compound; space group; system; method; workfunction [eV]
ZrRh3; Pmm2; (103) surface; ML-r2SCAN+rVV10; 4.4